A fitted model's guesses

ML-r2SCAN run on Bi(BF4)3 (P63/m) finished: static dielectric constant = 8.2
ML-r²SCAN+U and HSE06 run on Ti2BiFeO6 (No. 14) finished: static dielectric constant = 48.9